# Learned estimates of DFT results for possibly hypothetical materials

We ran ML-DFT (r2SCAN) on the (010) surface plane of Cd₃(SeO₃)₂(SeO₄) (P2₁) and found that its surface energy per unit area is 0.4 J m⁻².
We ran ML-DFT (r2SCAN) on the (100) surface of MnRh (Pm-3m) and found that its surface energy per unit area is 2.2 J m⁻².